To the reader: each result here is what a machine-learned model estimates the named functional would give, not a calculation or measurement. Some random noise has been added.

According to estimated r²SCAN, the best-site segregation energy for tellurium at a site normally held by Si at the interface of SiGe (110) with an overlayer of Pt2Si (ThH2 type) (remark: an idealized interface) equals -1.69 eV.
For the (W_Ti–Ptᵢ) defect complex in anatase TiO₂, we find the estimated HSE06 pairing energy (positive means attraction) for neutral pair from neutral constituents to be about 2.28 eV.
The table lists the estimated HSE06 Eb (positive means attraction) for neutral defects for a Pd(Zn)-Scᵢ pair in cubic zinc telluride as about 2.3 eV.
Estimated r²SCAN | WC-terminated W2C (110) covered first with sulfur at 0.17 monolayer coverage and then with Cu (001) (remark: not checked against measurements) | relaxed interfacial work of separation | 2.14 J/m²
With estimated r²SCAN, the interfacial segregation energy (energy at the preferred interface site, taking the semiconductor interior as zero) for the TaRh3 (relaxed from COD 1537859)/Si (110) interface with one bismuth atom in place of a host Si atom (remark: an idealized interface) is about -1.59 eV.
If estimated r²SCAN is used for substitutional carbon on the Si site at the interface of Si (111) with an overlayer of LaRh3 (remark: an idealized interface), the resulting segregation energy (final minus initial energy as the dopant leaves the semiconductor interior for the best interface site) is -1.4 eV.
Modelling the interface between Cr (110) and α-cristobalite-type SiO2 (111) containing 1.9 atoms/nm² of silicon (remark: this method failed a lab check: a work of adhesion's change between two substrates) with estimated r²SCAN+rVV10, one finds that the separation energy per unit area (after relaxation, impurity kept on the side that minimizes the energy) is 1.2 J/m².
With estimated r²SCAN, the relaxed adhesion energy (work per area to split the interface, minimized over which surface keeps the impurity) for a layer of Rh (111) on a substrate of TiSi (110) with a sheet density of 1.3e15 hydrogen atoms per cm² sandwiched between them (remark: not checked against measurements) is 2.6 J/m².
Within estimated r²SCAN, the best-site segregation energy for tungsten at an interstitial site at the plane of contact between Al (fcc) and Si (111) (remark: an idealized interface) comes to -3.07 eV.
The estimated r²SCAN prediction for the relaxed interfacial work of separation of B-terminated NbB2 (0001) covered first with 6.9 atoms of fluorine per square nanometre and then with Be (0001) (remark: not checked against measurements) is about 2.2 J/m².
The short answer is that the estimated r²SCAN interfacial work of separation (both surfaces relaxed, impurity retained by the one that binds it more strongly) for Al (111)/ε-TaN-type TaN (11-20) with carbon at 12.3 atoms per nm² between film and substrate (remark: not checked against measurements) is 1.32 J/m².
Estimated HSE06 | a V$_\text{As}$-Ge$_\text{Ga}$ pair in CuAu-I ordered InGaAs$_2$ (an ordered alloy) | complex binding energy for neutral pair from neutral constituents (positive = bound) | 0.86 eV
The estimated HSE06 result for the E_bind (energy cost of separating the pair) for neutral pair from neutral constituents of a Br–N defect pair (Br_P–N_i) in zinc-blende gallium phosphide is about 1.8 eV.
